These calculated values have been blurred a little, so none is exact.

The approximate HSE06 result for the (2-/3-) defect level above the top of the valence band of the B_Si-Mg_Si complex in low quartz (silicon dioxide) (remark: B_Si–Mg_Si(-3) may not be converged) is 5.48 eV.
When the Va_N-Hᵢ complex in sinoite (disilicon dinitride oxide) (remark: v_N–H_i(0) can rearrange into a lower defect; v_N–H_i can rearrange into a lower defect) is treated with approximate r2SCAN, the (0/2-) defect level above the top of the valence band is about 4.59 eV.
The (2+/+) defect level above the top of the valence band for the As_Te-As_Te complex in cubic cadmium(II) telluride (remark: a lower state of As_Te–As_Te(+1) may be missing), according to approximate r2SCAN, is about 0.4 eV.
The approximate HSE06 data give the (4+/2+) defect level above the top of the valence band for S_O in beta-gallia (C2/m) (remark: S_O(+4) may not be converged; the host may rearrange around S_O(+4)) as about 0.92 eV.
Q: What is the approximate PBE0 (2+/0) defect level above the top of the valence band for Al on Ga's site next to a vacancy of O in InGaZnO4 (P2/m, an ordered alloy)? A: 3.0 eV.
Next is the Cl_O-Hᵢ complex in monoclinic zirconium oxide, where approximate r2SCAN puts the (4+/2+) defect level above the top of the valence band at about -0.07 eV.
Entry for the Al_Si-Ga_Si complex in low quartz (silicon dioxide) (remark: the host may rearrange around Al_Si–Ga_Si(+1)): approximate HSE06 (+/0) defect level above the top of the valence band = about 0.41 eV.
The (2+/0) defect level above the top of the valence band obtained with approximate r2SCAN for the Be_C-Cᵢ complex in C (carbon) (Fd-3m) (remark: Be_C–C_i(+2) has rearranged away from the named sites; Be_C–C_i(0) has rearranged away from the named sites) is about 2.3 eV.
